Rough figures, taken from calculations and perturbed at random

approximate HSE06 gives a nearest-neighbor pair of substitutional Si on the N sublattice and B at a Si site in β-Si3N4 in P63/m (remark: B_Si–Si_N can rearrange into a lower defect) an energy released by the reaction B_Si(0) + Si_N(+2) → B_Si–Si_N(+2) of 3.79 eV.
approximate HSE06 predicts that the nearest-neighbour pair of the N-on-O substitution and one W atom in place of a host Hf atom in Hf0.5Zr0.5O2 in hafnia's polar orthorhombic form, with Hf and Zr in alternate (001) planes (remark: a level of N_O–W_Hf may be missing) has a binding energy (attraction positive) for N_O(-1) + W_Hf(-2) → N_O–W_Hf(-3) of -0.23 eV.
approximate HSE06 gives a nearest-neighbor pair of a titanium atom occupying an aluminum site and substitutional calcium on the aluminum sublattice in alpha-Al2O3 a binding energy of the -2 complex of -0.61 eV.
approximate HSE06 gives the Mg_Ti-Nb_Ti pair in rutile (TiO2) (remark: sensitive to the host's soft mode) a binding energy of the neutral pair of 2.37 eV.